Surrogate-model predictions for possibly hypothetical materials.

We ran ML-r2SCAN with HSE06 band edges on a TiCu₂Al/Si(001) stack, with P segregated at the interface (remark: this method failed a lab check) and found that its Schottky barrier height for electrons is 0.3 eV. We ran ML-HSE06+SOC on an In₀.₆₂₅Al₀.₀₆₂₅Ga₀.₃₁₂₅P/Al₀.₄₃₇₅Ga₀.₅₆₂₅As heterostructure (substrate: In₀.₅Ga₀.₅P(001)) (remark: this method failed a lab check) and found that its Ev(In₀.₆₂₅Al₀.₀₆₂₅Ga₀.₃₁₂₅P) - Ev(Al₀.₄₃₇₅Ga₀.₅₆₂₅As) is -0.2 eV. When amorphous LaBaTiOx (La:Ba:Ti = 39:38:23) is calculated with ML-r2SCAN+rVV10 (remark: a learned potential made the glass), the Young's modulus is 58 GPa. When AlGa/Al₂O₃ is calculated with ML-r²SCAN (remark: a learned potential made the glass), the ideal work of separation with unrelaxed surfaces is 1.4 J/m^2.